Rough figures, taken from calculations and perturbed at random

4H-SiC, P$_{\mathrm{Si}}$–B$_{\mathrm{C}}$ complex / approximate DFT-HSE06 / (+/0) donor level above the valence band: 0.76 eV
Mo (Im-3m), diffusion of interstitial B, bcc / approximate DFT-r2SCAN / migration barrier in all three dimensions: 1.18 eV
zinc-blende InP (F-43m), Sn on In's site next to a vacancy of In / approximate DFT-HSE06 (remark: Sn_In–v_In(+1) can rearrange into a lower defect; Sn_In–v_In can rearrange into a lower defect; v_In(0) can rearrange into a lower defect; the host may rearrange around v_In(0); v_In can rearrange into a lower defect) / pair binding energy (Sn$_{\mathrm{In}}$ (q = +1) + V$_{\mathrm{In}}$ (q = 0) -> (Sn$_{\mathrm{In}}$-V$_{\mathrm{In}}$) (q = +1), > 0 is attractive): -0.04 eV
monoclinic ZrO$_{2}$, Ta$_{\mathrm{Zr}}$–Ca$_{\mathrm{Zr}}$ complex / approximate DFT-HSE06 (remark: the host may rearrange around Ca_Zr(0)) / pair binding energy (neutral defects, > 0 is attractive): 2.93 eV